These calculated values have been blurred a little, so none is exact

{"compound": "zircon-type O4SiZr", "system": "phosphorus–nitrogen defect pair (P(Si)–N(O))", "method": "approximate HSE", "remark": "the host may rearrange around N_O–P_Si(+3)", "transition level ε(3+/2+) measured from the VBM [eV]": 0.2}
{"compound": "anatase TiO2", "space_group": "I41/amd", "system": "Al on Ti's site next to F on O's site", "method": "approximate HSE", "E_bind for n-type limit, E_F = E_c (energy cost of separating the pair) [eV]": 0.3}
{"compound": "alpha-GaN", "system": "lithium–lithium defect pair (Li(Ga)–Li(Ga))", "method": "approximate HSE", "remark": "Li_Ga–Li_Ga(-4) may not be converged", "E_bind for (Li(Ga)-Li(Ga))^4- from Li(Ga)^2- + Li(Ga)^2- (energy cost of separating the pair) [eV]": -2.27}
{"compound": "indium gallium zinc oxide InGaZnO4", "space_group": "P2/m, #10", "system": "vacancy–tin defect pair (v(Ga)–Sn(Ga)), chemically ordered alloy", "method": "approximate HSE", "remark": "the host may rearrange around v_Ga(0); v_Ga can rearrange into a lower defect", "E_bind for neutral defects (energy cost of separating the pair) [eV]": 1.99}
{"compound": "alpha-quartz GeO2", "system": "vacancy–fluorine defect pair (v(O)–F(O))", "method": "approximate HSE", "remark": "F_O–v_O(+3) may not be converged", "transition level ε(3+/+) measured from the VBM [eV]": 1.95}
{"compound": "zincblende CdTe", "system": "migration of the Ni(Cd)–v(Cd) pair, -2 charge state, unpaired electrons: 2", "method": "approximate r²SCAN", "3D migration barrier [eV]": 0.94}
{"compound": "cubic O3Y2", "space_group": "Ia-3, #206", "system": "oxygen–zirconium defect pair (O(i)–Zr(Y))", "method": "approximate HSE", "E_bind for (Zr(Y)-O(i))^2+ from Zr(Y)^+ + O(i)^+ (energy cost of separating the pair) [eV]": -0.09}
{"compound": "rhombohedral LiO3Ta", "system": "interstitial vanadium diffusion, +2 charge state, unpaired electrons: 3", "method": "approximate HSE", "3D migration barrier [eV]": 2.96}
{"compound": "zincblende AsGa", "space_group": "F-43m, #216", "system": "vacancy–silicon defect pair (v(Ga)–Si(As))", "method": "approximate HSE", "remark": "Si_As–v_Ga can rearrange into a lower defect; v_Ga can rearrange into a lower defect", "E_bind for n-type limit, E_F = E_c (energy cost of separating the pair) [eV]": -0.85}
{"compound": "4H-CSi", "space_group": "P6_3mc, #186", "system": "oxygen–gallium defect pair (O(i)–Ga(Si))", "method": "approximate HSE", "E_bind for (Ga(Si)-O(i))^+ from Ga(Si)^0 + O(i)^+ (energy cost of separating the pair) [eV]": 1.49}
{"compound": "zincblende InP", "system": "interstitial lanthanum diffusion, +3 charge state", "method": "approximate r²SCAN", "3D migration barrier [eV]": 1.19}
{"compound": "bixbyite In2O3", "space_group": "Ia-3", "system": "F on O's site next to Zn on In's site", "method": "approximate HSE", "transition level ε(+/0) measured from the VBM [eV]": 0.63}
{"compound": "monoclinic HfO2", "space_group": "P2_1/c, #14", "system": "indium–carbon defect pair (In(Hf)–C(O))", "method": "approximate HSE", "E_bind for (C(O)-In(Hf))^3+ from C(O)^4+ + In(Hf)^- (energy cost of separating the pair) [eV]": 1.8}
{"compound": "monoclinic Ga2O3", "system": "magnesium–iron defect pair (Mg(Ga)–Fe(Ga))", "method": "approximate HSE", "transition level ε(0/-) measured from the VBM [eV]": 1.24}
{"compound": "zincblende BN", "system": "interstitial gallium diffusion, +1 charge state", "method": "approximate r²SCAN", "3D migration barrier [eV]": 5.81}
{"compound": "theta-Al2O3", "system": "vacancy–magnesium defect pair (v(Al)–Mg(Al))", "method": "approximate HSE", "remark": "Mg_Al–v_Al can rearrange into a lower defect", "transition level ε(-/2-) measured down from the CBM [eV]": 4.71}